Formula, Space group, Functional, "Relative change in magnetic moment per unit volumetric strain, (dM/M)/(dV/V)"
tetragonal YHf3Nb3V, P4/mmm, ML-r2SCAN, 2.0
triclinic CoFeLaO6, P-1, ML-r2SCAN+U, 0.4
GdPt2CS, Cmcm, ML-r2SCAN, 0.0
tetragonal LuMn4B4, I-4m2, ML-r2SCAN, 2.1